The following values are all machine-learning estimates of the named functional's results, rather than calculations or measurements. Some random noise has been added.

For the bulk-to-interface segregation energy of the Hf3Si2/Si (111) heterointerface hosting an interstitial ruthenium atom (remark: an idealized interface), estimated r²SCAN yields -2.64 eV.
As for a single Mg2Sb2V defect in silicon-I (remark: all defects neutral), the total cluster binding energy with estimated HSE06 comes out at about 7.3 eV.
System: carbon on the Si sublattice at the interface that Si (110) forms with ScGa3 (relaxed from COD 1523115) (remark: an idealized interface); functional: estimated r²SCAN; interface segregation energy (referenced to the dopant inside the semiconductor, negative if the best interface site attracts it): -0.7 eV.
Q: What is the estimated HSE06 binding energy (positive if they attract) (between neutral defects) for In substituting for Hf next to a Li interstitial in m-HfO2? A: about 5.0 eV.
Evaluating the E_b for neutral pair from neutral constituents (> 0 is attractive) for the (Y_Ge–Mn_Ge) defect complex in α-germanium with estimated HSE06 gives 1.5 eV.
Next is C on O's site next to interstitial Mo in hexagonal La2O3 (P-3m1), where estimated HSE06 puts the E_bind for neutral defects (> 0 is attractive) at 5.3 eV.
With the estimated r²SCAN functional, the relaxed adhesion energy (work per area to split the interface, minimized over which surface keeps the impurity) for the Cr (110)/WB (112) boundary decorated with sulfur at a coverage of 1/3 ML (remark: not checked against measurements) works out to 1.9 J m⁻².
Estimated HSE06 binding energy (positive if they attract) (between neutral defects) for Se on Te's site next to interstitial B in ZnTe (F-43m): 0.87 eV.
Estimated r²SCAN | a single zinc interstitial in the interfacial region of Ca2N (relaxed from COD 2200084)/Si (111) (remark: an idealized interface) | solute segregation energy (energy with the dopant at its preferred interface site less that with it in the semiconductor) | about -1.7 eV
Estimated r²SCAN puts the dopant segregation energy (best interface site relative to the semiconductor interior, negative if the interface is preferred) for an extra fluorine atom between lattice sites in the interfacial region of Ni3Ge (Cu3Au type)/Si (111) (remark: an idealized interface) at about -1.0 eV.
Turning to Ir (001)/IrO2 (101) with 2/3 ML of carbon between film and substrate (remark: not checked against measurements), the estimated r²SCAN relaxed work of separation amounts to 2.2 J m⁻².
In the estimated HSE06 description of Cd(Ge)–Sr(Si) in zinc-blende Si0.5Ge0.5 (ordered alloy structure), the E_bind for neutral pair from neutral constituents (positive means attraction) is about 1.8 eV.
If estimated HSE06 is used for the complex formed by Fe at an interstitial site and Ni at an interstitial site in quartz-type GeO2, the resulting binding energy of the complex for neutral pair from neutral constituents (> 0 is attractive) is about 1.2 eV.
Our estimated r²SCAN estimate of the dopant segregation energy (positive if the dopant prefers the semiconductor interior to every interface site) for the Mn_i defect placed at the VN-on-Si (111) interface (remark: an idealized interface) is -1.1 eV.
